ML estimates (not first-principles results):

With ML-r²SCAN+rVV10 with HSE06 band edges, we obtain for the Co (0001)–SrF$_{2}$ (111) interface a Schottky barrier to the conduction band of 3.5 eV.

Calculations on melt-quenched amorphous Zr$_{0.86}$Al$_{0.09}$Mg$_{0.05}$O$_{x}$ with ML-r²SCAN with HSE06's shift (remark: a learned potential made the glass; this method failed a lab check) yield an estimated E$_{g}$ (Tauc) of 5.2 eV.

Calculations on Co3ZnGa3 (Pmc21) with ML-DFT-r2SCAN yield a shear elastic modulus of 69 GPa.

With ML-DFT-r2SCAN, we obtain for the (011) surface of Zr4Ga3Ge (Imm2) a work function of 4.0 eV.

Calculations on a dilute Sr solute in Zr (P63/mmc) with ML-DFT-r2SCAN yield an enthalpy of dissolution of the solute from its elemental form of 1.9 eV.

Calculations on Ga8P8H3Cl3 (C2/m) with ML-r²SCAN+rVV10 yield a shear elastic modulus of 20 GPa.

Calculations on the La (111)–PbWO$_{4}$ (101) interface with ML-r²SCAN+rVV10 with HSE06 band edges yield a Schottky barrier to the conduction band of 1.0 eV.

With ML-r²SCAN+rVV10 with HSE06 band edges, we obtain for I4/mmm In(101) on Amm2 CaTiO3(100) (remark: this method failed a lab check) a Schottky barrier to the conduction band of 0.3 eV.

Calculations on CaB2TeO6 (P1) with ML-DFT-r2SCAN yield an estimated band-gap energy of 3.9 eV.

With ML-HSE06 with spin–orbit coupling, we obtain for the GaAs/MgSe$_{0.4375}$S$_{0.5625}$ interface on GaP(001) (remark: this method failed a lab check) a valence band lineup (GaAs measured from MgS$_{0.5625}$Se$_{0.4375}$) of 2.1 eV.

Calculations on the Al–Ca antisite pair in Ca$_{3}$Al (P6$_{3}$/mmc, No. 194) (charge: 0) with ML-DFT-r2SCAN yield an antisite pair formation energy (nearby sites) of 1.6 eV.

Calculations on the a-Y$_{0.8}$Si$_{0.2}$O$_{1.37}$N$_{0.15}$–GaN interface with ML-r²SCAN with hybrid band edges (remark: a learned potential made the glass; this method failed a lab check) yield a conduction band lineup (Y$_{0.8}$Si$_{0.2}$O$_{1.37}$N$_{0.15}$ measured from GaN) of 1.8 eV.

With ML-DFT-r2SCAN, we obtain for K$_{3}$Nb$_{6}$Sn$_{6}$Te$_{12}$Se$_{8}$ (I$\bar{4}$, No. 82) a bulk modulus B of 26 GPa.

Calculations on Mn$_{2}$Nb$_{2}$O$_{7}$ (C2/m, No. 12) with ML-r²SCAN+U yield an electron effective mass m* of 2.6 mₑ.

Calculations on Cs$_{6}$InP$_{3}$ (P2$_{1}$/m, No. 11) with ML-DFT-r2SCAN yield a ΔE$_{f}$ of -0.5 eV atom⁻¹.

Calculations on Na$_{9}$Sb$_{3}$Se$_{4}$S$_{8}$ (I$\bar{4}$2m, No. 121) with ML-DFT-r2SCAN yield an electron effective mass m* of 1.1 mₑ.